Neural-network predictions for materials that may not exist (not simulated directly).

Li6TiSiB2Te8 [Amm2] by ML-HSE06 → estimated Eg 1.13 eV
MgSiO3 (magnesium metasilicate) [Pbca] by ML-r²SCAN → effective mass of electrons 0.44 mₑ
a-Sb53Si4Te43 by ML-r2SCAN+D3 (remark: a learned potential made the glass) → ΔEf 0.03 eV/atom
SnHgCl4 [C2/m] by ML-r2SCAN+rVV10 → hole eff. mass 1.26 mₑ
Zr8Sb [R-3], (01-12) surface plane by ML-r²SCAN → work function Φ 3.53 eV
Co3PtC [Pm-3m], V(Pt) (q = 0) defect, Pt-rich by ML-r²SCAN → energy of formation 1.79 eV
K2Bi2SnS6 [C2/c] by ML-r2SCAN and r2SCAN+rVV10 → electronic contribution to the dielectric constant 6.66
Fm-3m Ir(111) on I4/mmm SnF4(001) by ML-r2SCAN+rVV10 (remark: this method failed a lab check) → work of separation (WoS) 0.35 J m-2
Li2Rh3Sn [P-3m1] by ML-r2SCAN+rVV10 → estimated Eg 0.00 eV
Sc2AsS [R-3m] by ML-LDA → bulk modulus B 107 GPa
Y6Ir5Ag [Immm] by ML-r²SCAN → estimated Eg 0.00 eV
a-La₀.₉₅Zr₀.₀₅OxNy (N/(N+O) = 0.19) by ML-r2SCAN+rVV10 (remark: a learned potential made the glass) → mass density ρm 6.09 g/cm^3
single-layer GaSe/NiTe2 by ML-r2SCAN+rVV10 → unrelaxed W_sep 0.26 J m-2
AgMg(110) coating on BaO(001) (rock salt type) by ML-r2SCAN+rVV10 (remark: this method failed a lab check) → interfacial cleavage energy 0.72 J m-2
In4Ga2Ir3Au6S6 [Pmmm] by ML-r²SCAN → shear modulus 33.8 GPa
two-layer TiOBr by ML-r2SCAN+rVV10 (remark: this method failed a lab check) → reversible work of separation per unit interface area 0.232 J m-2
LaTe2S [I41/amd], (112) surface plane by ML-r²SCAN → surface energy γ 0.28 J m-2
BaLaInO4 [Pca21], (100) surface by ML-r²SCAN → surface energy γ 0.85 J m-2
rhombohedral Bi(01-12) on a tetragonal Ba4As2O(001) substrate by ML-r2SCAN+rVV10 with HSE06 band edges (remark: this method failed a lab check) → φBn 0.49 eV
Sc3GaS [Pm-3m], Ga and Sc on each other's sites, charge: 0 by ML-r²SCAN → formation energy of a close antisite pair 3.58 eV
Ru4AuAl5 [P4/mmm] by ML-r²SCAN → plasma energy ħω_p 5.68 eV
single-layer HfS2/Rh(111) by ML-r2SCAN+rVV10 with HSE06 band edges (remark: this method failed a lab check) → φBn 0.55 eV
amorphous 53.8Ga2O3-26.2SnO2-20ZnO (mol%) by ML-r2SCAN+rVV10 (remark: a learned potential made the glass) → elastic modulus 119 GPa
Ru2ZnSiS4 [I-43m], S vacancy by ML-HSE06 (remark: further charges may be stable) → (−1/0) defect level above the top of the valence band 1.11 eV
Ba3Sn2 [P43212], Ga(Sn) defect by ML-r2SCAN with HSE06 band edges (remark: further charges may be stable) → (0/+1) defect level above the top of the valence band 0.22 eV
a-Al0.73Si0.27O0.922N0.475 by an ML model of a learned potential → ρ_mass 2.91 g/cm^3
Ca2GaZr2N5 [P63mc] by ML-r²SCAN → ΔEf -1.46 eV/atom
Nb3W electrode on a-Al2O3, interfacial oxygen 4.5 nm⁻² by ML-r²SCAN (remark: a learned potential made the glass; this method failed a lab check) → effective metal work function 4.20 eV
LaCoAl2 [Cmcm] by ML-r²SCAN → plasma energy ħω_p 3.23 eV
BeAl4As4Se [R3m], at 300 K by ML-r²SCAN → kL (no isotope scattering) 44 W/m·K
Ba5ZnAu4 [P4/mmm] by ML-r²SCAN → ΔEf -0.62 eV/atom
CaHg2Te3 [Cmc21] by ML-r2SCAN and r2SCAN+rVV10 → electronic contribution to the dielectric constant 8.02